Estimated by a model fitted to DFT

wurtzite aluminium nitride (space group #186), defect pair of a Sc substitutional on Al and a W substitutional on Al by surrogate hybrid DFT (HSE06) → binding energy (positive if they attract) (Fermi level at mid-gap) 0.13 eV
diamond cubic elemental silicon, defect pair of substitutional Fe and substitutional N by ML-predicted hybrid DFT (HSE06) (remark: shallow levels aren't counted) → transition level above valence band (+1/0) 0.38 eV
3C-carborundum, interstitial In (In(i)) diffusion, q=+3 by estimated DFT (r2SCAN) → migration barrier 3.29 eV
polar orthorhombic hafnium dioxide (space group #29), defect pair of a Re substitutional on Hf and interstitial O by estimated hybrid DFT (HSE06) → binding energy (positive if they attract) (between neutral defects) 2.96 eV
beta-trisilicon tetranitride (space group #176), defect pair of a Be substitutional on Si and an O substitutional on N by estimated hybrid DFT (HSE06) → binding energy (positive if they attract) (between neutral defects) 5.22 eV
cubic yttrium(III) oxide, defect pair of a Hf substitutional on Y and the K interstitial by estimated hybrid DFT (HSE06) → binding energy (positive if they attract) (Hf_Y(-1) + K_i(+1) → Hf_Y–K_i(0)) 0.63 eV
hafnium zirconate (HfZrO4) (space group #7), defect pair of a P substitutional on O and a Sr substitutional on Zr, alloy with ordered site occupancy by estimated hybrid DFT (HSE06) (remark: shallow levels aren't counted) → transition level above valence band (+5/+3) 1.68 eV
zinc-blende ZnSe, defect pair of an As substitutional on Se and a Ca substitutional on Zn by ML-hybrid DFT (HSE06) → binding energy (positive if they attract) (Fermi level at mid-gap) -0.02 eV